Estimated by a model fitted to DFT

Na(111) (Im3̄m) grown on LaSe(100) (Fm3̄m)
functional: ML-predicted r²SCAN+rVV10
work per unit area to separate the interface into two free surfaces: 0.39 J/m²

I4/mmm MoSi2(001) on I4/mmm Bi2O2Se(103)
functional: ML-predicted r²SCAN+rVV10
remark: this method failed a lab check: work of separation
work per unit area to separate the interface into two free surfaces: 1.64 J/m²

TbN(100) (Fm3̄m) grown on Ba₃In₂O₆(001) (I4/mmm)
functional: ML-predicted r²SCAN+rVV10
work per unit area to separate the interface into two free surfaces: 0.86 J/m²

P63/mmc Tl(10-11) on P-3m1 Li2CeP2(0001)
functional: ML-predicted r²SCAN+rVV10
remark: this method failed a lab check: work of separation
work per unit area to separate the interface into two free surfaces: 0.6 J/m²